Machine-learning estimates, not calculations

{"formula": "zinc-blende SiGe", "case": "vacancy–Mg defect pair (V_Ge–Mg_Si), alloy in an ordered configuration", "xc": "ML-estimated HSE06 hybrid DFT", "binding energy (Mg_Si⁰ + V_Ge⁰ → (Mg_Si-V_Ge)⁰, energy released on pairing) [eV]": 1.91}
{"formula": "4H-carborundum", "case": "Ge–Au defect pair (Ge_Si–Au_Si)", "xc": "ML-predicted HSE06 hybrid DFT", "remark": "shallow levels aren't counted", "(+/0) defect level above the top of the valence band [eV]": 0.12}
{"formula": "diamond cubic Si", "sg": "Fd-3m", "case": "Pd on Si's site next to interstitial K", "xc": "ML-HSE06 hybrid DFT", "binding energy (Pd_Si⁰ + K_i⁺ → (Pd_Si-K_i)⁺, energy released on pairing) [eV]": 0.29}
{"formula": "zinc-blende ZnSe", "sg": "F-43m", "case": "Sb on Zn's site next to interstitial Na", "xc": "ML-estimated HSE06 hybrid DFT", "remark": "shallow levels aren't counted", "(+/0) defect level below the bottom of the conduction band [eV]": 0.82}
{"formula": "α-quartz silicon(IV) oxide", "case": "Li–As defect pair (Li_i–As_O)", "xc": "ML-HSE06 hybrid DFT", "binding energy (As_O⁰ + Li_i⁺ → (As_O-Li_i)⁺, energy released on pairing) [eV]": 0.35}
{"formula": "alpha-Al2O3", "sg": "R-3c", "case": "Sn on Al's site next to interstitial Cl", "xc": "ML-predicted HSE06 hybrid DFT", "binding energy (Sn_Al⁺ + Cl_i⁻ → (Sn_Al-Cl_i)⁰, energy released on pairing) [eV]": 1.01}
{"formula": "zinc monoxide", "case": "Zn–Hf defect pair (Zn_i–Hf_Zn)", "xc": "ML-HSE06 hybrid DFT", "binding energy (Hf_Zn²⁺ + Zn_i²⁺ + 2 e⁻ → (Hf_Zn-Zn_i)²⁺, energy released on pairing) [eV]": -0.7}
{"formula": "m-hafnium(IV) oxide", "case": "Zr–Te defect pair (Zr_Hf–Te_O)", "xc": "ML-predicted HSE06 hybrid DFT", "binding energy (Fermi level at the host's own trapped hole's level, energy released on pairing) [eV]": -0.61}
{"formula": "ceria (ceric oxide)", "case": "Fe–Nb defect pair (Fe_i–Nb_Ce)", "xc": "ML-HSE06 hybrid DFT", "remark": "shallow levels aren't counted", "(0/-) defect level above the top of the valence band [eV]": 3.39}
{"formula": "hexagonal La2O3", "sg": "P-3m1", "case": "vacancy of O next to interstitial Cl", "xc": "estimated HSE06 hybrid DFT", "binding energy (V_O²⁺ + Cl_i⁻ → (V_O-Cl_i)⁺, energy released on pairing) [eV]": 1.57}
{"formula": "zinc-blende boron monoarsenide", "case": "interstitial Mn diffusion, neutral charge state", "xc": "surrogate r2SCAN meta-GGA", "migration barrier [eV]": 1.8}
{"formula": "gallium(III) antimonide", "case": "Cu–W defect pair (Cu_i–W_Ga)", "xc": "ML-HSE06 hybrid DFT", "binding energy (W_Ga⁻ + Cu_i⁺ → (W_Ga-Cu_i)⁰, energy released on pairing) [eV]": 0.56}
{"formula": "2H-moly disulfide", "sg": "P63/mmc", "case": "Re–Ga defect pair (Re_Mo–Ga_Mo)", "xc": "ML-HSE06 hybrid DFT", "remark": "shallow levels aren't counted", "(0/-) defect level above the top of the valence band [eV]": 0.11}
{"formula": "monoclinic zirconium(IV) oxide", "sg": "P21/c", "case": "C–F defect pair (C_i–F_O)", "xc": "surrogate HSE06 hybrid DFT", "remark": "shallow levels aren't counted", "(5+/2+) defect level above the top of the valence band [eV]": 2.59}
{"formula": "monoclinic gallium sesquioxide", "case": "Na–Cu defect pair (Na_i–Cu_i)", "xc": "ML-predicted HSE06 hybrid DFT", "binding energy (Fermi energy at mid-gap, energy released on pairing) [eV]": -0.13}
{"formula": "aluminium arsenide", "case": "As–Lu defect pair (As_i–Lu_Al)", "xc": "ML-predicted HSE06 hybrid DFT", "remark": "shallow levels aren't counted", "(3+/2+) defect level above the top of the valence band [eV]": 0.07}
{"formula": "rhombohedral perovskite lanthanum aluminium oxide", "case": "K–Ca defect pair (K_Al–Ca_Al)", "xc": "ML-predicted HSE06 hybrid DFT", "remark": "shallow levels aren't counted", "(2+/+) defect level below the bottom of the conduction band [eV]": 4.98}
{"formula": "hexagonal germanium(IV) oxide", "case": "vacancy–Mn defect pair (V_Ge–Mn_Ge)", "xc": "estimated HSE06 hybrid DFT", "remark": "shallow levels aren't counted", "(2-/3-) defect level below the bottom of the conduction band [eV]": 0.99}
{"formula": "gallium monoarsenide", "case": "interstitial vanadium diffusion, 1+ charge state", "xc": "ML-estimated HSE06 hybrid DFT", "migration barrier [eV]": 0.97}
{"formula": "gallium mononitride", "case": "Ni–N defect pair (Ni_i–N_i)", "xc": "estimated HSE06 hybrid DFT", "remark": "shallow levels aren't counted", "(2+/+) defect level above the top of the valence band [eV]": 0.86}
{"formula": "gallium monophosphide", "case": "Y–O defect pair (Y_Ga–O_P)", "xc": "ML-estimated HSE06 hybrid DFT", "binding energy (O_P⁺ + Y_Ga⁰ → (O_P-Y_Ga)⁺, energy released on pairing) [eV]": 0.97}
{"formula": "MgO", "sg": "Fm-3m", "case": "Se on O's site next to Se on O's site", "xc": "ML-HSE06 hybrid DFT", "binding energy (Se_O⁺ + Se_O⁺ → (Se_O-Se_O)²⁺, energy released on pairing) [eV]": 1.23}
{"formula": "hafnium zirconate", "sg": "Pc", "case": "Y–Sc defect pair (Y_Zr–Sc_Hf), alloy in an ordered configuration", "xc": "ML-predicted HSE06 hybrid DFT", "binding energy (Fermi level at the host's own trapped hole's level, energy released on pairing) [eV]": 0.9}
{"formula": "zinc-blende ZnS", "case": "diffusion of the Mo_Zn-V_Zn complex, 2+ charge state", "xc": "surrogate r2SCAN meta-GGA", "migration barrier [eV]": 1.83}